{"compound": "Ba₂AgAlP₂H₂", "space_group": "Pmna", "method": "ML-r2SCAN meta-GGA", "cohesive energy [eV/atom]": 3.49}
{"compound": "C14H18F2N6O6", "space_group": "P-1", "method": "ML-r2SCAN+rVV10", "cohesive energy [eV/atom]": 4.73}